silver bismuth gallium sulfide (Ag2BiGaS4) (Pmn21)
functional: ML-DFT (r2SCAN)
shear modulus μ: 12.3 GPa

AgAs2F12 (P-1)
functional: ML-r2SCAN+rVV10
shear modulus μ: 10.3 GPa

NiMnSnO4 (P4122)
functional: ML-r2SCAN+U
shear modulus μ: 58 GPa

Nb4ZnIn3 (P4/mmm)
functional: ML-DFT (r2SCAN)
shear modulus μ: 60 GPa